Properties predicted by machine learning for known or invented materials.

Task: estimate the ML-r2SCAN shifted to the HSE06 gap result for orthorhombic HfH₂TeO₂F₄ in Pmn2₁, No. 31.
Answer: long-wavelength refractive index 1.67

Task: estimate the ML-r2SCAN+rVV10 shifted to the HSE06 gap result for AgVO2(OH)2 in C2/c.
Answer: long-wavelength refractive index 2.05

Task: estimate the ML-r2SCAN shifted to the HSE06 gap result for KRbPdF6 in P3m1.
Answer: long-wavelength refractive index 1.598

Task: estimate the ML-r2SCAN+rVV10 shifted to the HSE06 gap result for monoclinic Ac₂La₂Si₃C₃N₁₂ in P2₁, No. 4.
Answer: long-wavelength refractive index 2.15